Machine-learning estimates, not calculations

Im$\bar{3}$m Ta (110) grown on Fm$\bar{3}$m Al (111)
functional: surrogate r2SCAN+rVV10
work of separation W$_{sep}$: 3.9 J m-2

Pm$\bar{3}$m MgAu (110) grown on P6$_3$/mmc Ta$_2$AlC (0001)
functional: surrogate r2SCAN+rVV10
work of separation W$_{sep}$: 3.4 J m-2

P4/mmm FeNi (001) grown on I4/mmm ZrAl$_3$ (101)
functional: surrogate r2SCAN+rVV10
work of separation W$_{sep}$: 3.4 J m-2

I$\bar{4}$2d AgGaS$_2$ (101) grown on Fm$\bar{3}$m AgBr (100)
functional: surrogate r2SCAN+rVV10
work of separation W$_{sep}$: 0.6 J m-2

P6$_3$/mmc Ti$_2$AlC (0001) grown on Pm$\bar{3}$n V$_3$Si (111)
functional: surrogate r2SCAN+rVV10
work of separation W$_{sep}$: 3.9 J m-2

Pm$\bar{3}$m SrHg (110) grown on P4/nmm LaSF (001)
functional: surrogate r2SCAN+rVV10
remark: this method failed a lab check: work of separation
work of separation W$_{sep}$: 0.9 J m-2

Pnma Ba$_3$GeO (010) grown on Pcca BiGaO$_3$ (001)
functional: surrogate r2SCAN+rVV10
work of separation W$_{sep}$: 1.1 J m-2

P4/mmm TiAl (101) grown on Pm$\bar{3}$n V$_3$Sn (100)
functional: surrogate r2SCAN+rVV10
work of separation W$_{sep}$: 3.6 J m-2

F$\bar{4}$3m CdS (100) grown on Fd$\bar{3}$m Ge (100)
functional: surrogate r2SCAN+rVV10
work of separation W$_{sep}$: 1.4 J m-2

Cmcm VB(001) on P-3m1 AgScSe2(10-12)
functional: surrogate r2SCAN+rVV10
remark: this method failed a lab check: work of separation
work of separation W$_{sep}$: 2.1 J m-2

P6222 NbGe2(0001) on Pm-3m ZrRh3(111)
functional: surrogate r2SCAN+rVV10
work of separation W$_{sep}$: 4.4 J m-2

P2$_1$/c Pt$_5$Se$_4$ (001) grown on R$\bar{3}$m RbTbSe$_2$ (10$\bar{1}$4)
functional: surrogate r2SCAN+rVV10
remark: this method failed a lab check: work of separation
work of separation W$_{sep}$: 0.6 J m-2

R$\bar{3}$m PtTe (0001) grown on F$\bar{4}$3m GaAs (110)
functional: surrogate r2SCAN+rVV10
remark: this method failed a lab check: work of separation
work of separation W$_{sep}$: 0.3 J m-2

Pm$\bar{3}$n Nb$_3$Au (110) grown on Fm$\bar{3}$m VN (100)
functional: surrogate r2SCAN+rVV10
work of separation W$_{sep}$: 3.8 J m-2

P42/mnm MoO2(001) on P4/mmm NbIr(100)
functional: surrogate r2SCAN+rVV10
work of separation W$_{sep}$: 3.7 J m-2

F$\bar{4}$3m GaP (110) grown on P2$_1$/c LaTaO$_4$ (100)
functional: surrogate r2SCAN+rVV10
work of separation W$_{sep}$: 0.9 J m-2

Fd$\bar{3}$m LuRh$_2$ (111) grown on F$\bar{4}$3m InAs (100)
functional: surrogate r2SCAN+rVV10
remark: this method failed a lab check: work of separation
work of separation W$_{sep}$: 2.6 J m-2

Pa$\bar{3}$ ZnSe$_2$ (100) grown on I4/mmm Sr$_2$TiO$_4$ (001)
functional: surrogate r2SCAN+rVV10
work of separation W$_{sep}$: 0.4 J m-2

Fm$\bar{3}$m Na$_2$O (111) grown on P6$_3$/mmc BN (0001)
functional: surrogate r2SCAN+rVV10
work of separation W$_{sep}$: 0.3 J m-2

R-3m Sb(01-15) on R-3m RbLaO2(0001)
functional: surrogate r2SCAN+rVV10
remark: this method failed a lab check: work of separation
work of separation W$_{sep}$: 0.3 J m-2

P6$_3$/mmc Mg (10$\bar{1}$0) grown on Fm$\bar{3}$m SnF$_3$ (111)
functional: surrogate r2SCAN+rVV10
remark: this method failed a lab check: work of separation
work of separation W$_{sep}$: 1.4 J m-2

Pm$\bar{3}$m YB$_6$ (110) grown on I4/m Nb$_5$Te$_4$ (100)
functional: surrogate r2SCAN+rVV10
work of separation W$_{sep}$: 0.6 J m-2

Pm$\bar{3}$m CuAu$_3$ (100) grown on Fm$\bar{3}$m KH (100)
functional: surrogate r2SCAN+rVV10
remark: this method failed a lab check: work of separation
work of separation W$_{sep}$: 1.2 J m-2

P6$_3$/mmc Ti$_3$AlC$_2$ (0001) grown on C2/m TaSb$_2$ (10$\bar{1}$)
functional: surrogate r2SCAN+rVV10
work of separation W$_{sep}$: 2.7 J m-2